Estimates from a network trained on simulations for materials that may not exist (not calculations)

Formula & Symmetry & Theory & Remark & Result \\
\hline
monolayer WSSe (S side down) in contact with Ir(110) & - & ML-r2SCAN+rVV10 with HSE06 band edges & this method failed a lab check & n-type Schottky barrier height 0.8 eV \\
MnCuZnP2 & Pnma, #62 & ML-r2SCAN+rVV10 & - & formation energy per atom -0.3 eV per atom \\